amorphous Co–Ni–Hf alloy (64 at.% Co, 25 at.% Ni and 11 at.% Hf) by ML-DFT (r2SCAN) (remark: a learned potential made the glass) -> material density 10.1 g/cm3
Sr2AgYS4 [Fmm2], Li on Sr's site, in the growth that favours it most by ML-r2SCAN with HSE06 band edges (remark: further charges may be stable) -> defect formation energy E^f for a mid-gap Fermi level 0.1 eV
ordered Cs0.5Li0.5F [#15], F–Li exchange defect, charge: 0 by ML-DFT (r2SCAN) -> formation energy of a close antisite pair 3.3 eV
AlGaSn [Fmmm] by ML-hybrid DFT (HSE06) -> predicted energy band gap 0.0 eV